Note: every value here is a machine-learned estimate of the named method's result; none was calculated or measured. Some random noise has been added.

Note that the ML-r2SCAN interface segregation energy (lowest-energy interface site minus semiconductor bulk site) for substitutional bismuth on the Si site located at the Si(111)/Re boundary (remark: an idealized interface) is -0.7 eV.
With ML-r2SCAN, the segregation energy (dopant energy at the best interface site minus that inside the semiconductor) for an interface between RhSi and Ge(100) containing an interstitial iron atom (remark: an idealized interface) is -2.0 eV.
For a single gold interstitial at the Si(100) face beneath a layer of BaGe6 (remark: an idealized interface), we find the ML-r2SCAN interfacial segregation energy to be about -3.0 eV.
Within ML-r2SCAN, the segregation energy (minimum dopant energy over interface sites minus its energy within the semiconductor) for an interstitial fluorine atom located at the Si(110)/IrO2 (rutile type) boundary (remark: an idealized interface) comes to -2.15 eV.
